Properties predicted by machine learning for known or invented materials

ML-r2SCAN run on Y2GaFeSi2 (space group P-4m2) finished: longitudinal sound speed = 5.72 km/s
ML-r2SCAN run on Er2ScSi3SnRh2 (space group P-42m) finished: longitudinal sound speed = 5.02 km/s
ML-r2SCAN run on GaCu7 (space group P21/c) finished: longitudinal sound speed = 4.99 km/s
ML-r2SCAN run on Sc2PtCuSi4 (space group Amm2) finished: longitudinal sound speed = 5.91 km/s
ML-r2SCAN+U run on Zn4O7 (space group P-1) finished: longitudinal sound speed = 6.09 km/s
ML-r2SCAN run on BaOs2W3 (space group Cmcm) finished: longitudinal sound speed = 3.87 km/s
ML-r2SCAN+rVV10 run on BiAu5 (space group Cc) finished: longitudinal sound speed = 2.78 km/s
ML-r2SCAN+rVV10 run on YO2S (space group Cmcm) finished: longitudinal sound speed = 6.37 km/s
ML-r2SCAN run on ErInGe (space group Cmcm) finished: longitudinal sound speed = 3.82 km/s
ML-r2SCAN run on SrEr8ZnGe7Au7 (space group F-43m) finished: longitudinal sound speed = 3.65 km/s
ML-r2SCAN run on SrRh2GaGe (space group P4/nmm) finished: longitudinal sound speed = 4.73 km/s
ML-r2SCAN run on Th2C2Sb (space group C2/c) finished: longitudinal sound speed = 4.15 km/s